Estimated by a model fitted to DFT

| Crystal | Functional | Remark | Work of separation W_sep [J m⁻²] |
|---|---|---|---|
| copper(111) [Fm-3m]/KErS2(0001) [R-3m] stack | ML-estimated r²SCAN+rVV10 | this method failed a lab check: work of separation | 0.37 |
| Co2FeAl(110) [Fm-3m]/calcium hydride bromide (001) [P4/nmm] stack | ML-estimated r²SCAN+rVV10 | this method failed a lab check: work of separation | 0.22 |
| CuAu(101) on PbWO4(101) (scheelite structure) | ML-estimated r²SCAN+rVV10 | this method failed a lab check: a work of adhesion's change between two substrates | 0.55 |
| yttrium sesquicarbide (110) [I-43d]/calcium sulfide (100) [Fm-3m] stack | ML-estimated r²SCAN+rVV10 | this method failed a lab check: work of separation | 1.03 |
| YbHg(100) [Pm-3m]/Bi2Te2S(0001) [R-3m] stack | ML-estimated r²SCAN+rVV10 | this method failed a lab check: work of separation | 1.89 |
| mercury polonide (100) [Fm-3m]/lead telluride (100) [Fm-3m] stack | ML-estimated r²SCAN+rVV10 | this method failed a lab check: work of separation | 0.82 |
| dititanium oxide (0001) [P-3m1]/magnesium(10-10) [P6_3/mmc] stack | ML-estimated r²SCAN+rVV10 | - | 2.5 |
| CaTi2O4(010) [Cmcm]/titanium monoselenide (10-10) [P6_3/mmc] stack | ML-estimated r²SCAN+rVV10 | - | 1.33 |
| Sc5Si3(0001) [P6_3/mcm]/tantalum nitride (11-20) [P-6m2] stack | ML-estimated r²SCAN+rVV10 | - | 3.15 |
| silver cobalt oxide (10-10) [P6_3/mmc]/cobalt(II) oxide (100) [Fm-3m] stack | ML-estimated r²SCAN+rVV10 | - | 1.22 |
| I4/mmm Dy2O2Te(101) on Cmcm La3TaO7(001) | ML-estimated r²SCAN+rVV10 | - | 1.45 |
| hafnium monosilicide (210)/cadmium(0001) interface | ML-estimated r²SCAN+rVV10 | this method has passed no lab check, and failed one on pairs that react | 1.48 |
| zinc sulfide (110) [F-43m]/cesium zirconium chloride (110) [Fm-3m] stack | ML-estimated r²SCAN+rVV10 | - | 0.31 |
| ZrPtGe(100) [Pnma]/RbLaO2(10-14) [R-3m] stack | ML-estimated r²SCAN+rVV10 | this method failed a lab check: work of separation | 1.85 |
| LaNi2(100) [Fd-3m]/TbMg(100) [Pm-3m] stack | ML-estimated r²SCAN+rVV10 | - | 2.74 |
| aluminum phosphide (110) [F-43m]/calcium stannate (001) [Pnma] stack | ML-estimated r²SCAN+rVV10 | - | 2.18 |
| lead(110) [Fm-3m]/barium hexafluoronickelate(IV) (11-20) [R-3m] stack | ML-estimated r²SCAN+rVV10 | this method failed a lab check: work of separation | 1.58 |
| titanium carbide (100) [Fm-3m]/thallium indium diselenide (211) [I4/mcm] stack | ML-estimated r²SCAN+rVV10 | this method failed a lab check: work of separation | 0.6 |
| yttrium phosphide (100) [Fm-3m]/cobalt aluminate (100) [Fd-3m] stack | ML-estimated r²SCAN+rVV10 | this method failed a lab check: work of separation | 1.99 |
| Y2BiO2(103) [I4/mmm]/CuAu(101) [P4/mmm] stack | ML-estimated r²SCAN+rVV10 | - | 1.52 |
| Sr3SnO(110) [Pm-3m]/barium stannate (110) [Pm-3m] stack | ML-estimated r²SCAN+rVV10 | this method failed a lab check: work of separation | 1.5 |
| zirconium monotelluride (10-11) [P-6m2]/potassium sulfide (111) [Fm-3m] stack | ML-estimated r²SCAN+rVV10 | this method failed a lab check: work of separation | 0.6 |
| PrCd(111) [Pm-3m]/PrHg(110) [Pm-3m] stack | ML-estimated r²SCAN+rVV10 | - | 1.86 |
| lithium(111) [Im-3m]/magnesium diboride (0001) [P6/mmm] stack | ML-estimated r²SCAN+rVV10 | - | 4.01 |
| Fddd RuAl2(001) on P4/nmm BiOBr(001) | ML-estimated r²SCAN+rVV10 | - | 0.38 |
| AlInAs2(001) [P-4m2] [zincblende (100)]/indium nitride (11-20) [P6_3mc] stack | ML-estimated r²SCAN+rVV10 | - | 1.55 |
| Pt2B(0001) [P6_3/mmc]/gallium(III) selenide (010) [Cc] stack | ML-estimated r²SCAN+rVV10 | this method failed a lab check: work of separation | 1.67 |
| I4/mcm Nb5Si3(101) on R-3m RbLuO2(0001) | ML-estimated r²SCAN+rVV10 | this method failed a lab check: work of separation | 0.46 |
| tungsten disilicide (110) [I4/mmm]/silicon(110) [Fd-3m] stack | ML-estimated r²SCAN+rVV10 | this method failed a lab check: work of separation | 2.78 |
| magnesium titanate (01-12) [R-3]/gallium fluoride (01-12) [R-3c] stack | ML-estimated r²SCAN+rVV10 | - | 2.02 |
| FeNi(100) [P4/mmm]/cobalt disilicide (110) [Fm-3m] stack | ML-estimated r²SCAN+rVV10 | - | 3.77 |
| R-3m PdCoO2(01-12) on R-3m KBiS2(10-14) | ML-estimated r²SCAN+rVV10 | this method failed a lab check: work of separation | 0.78 |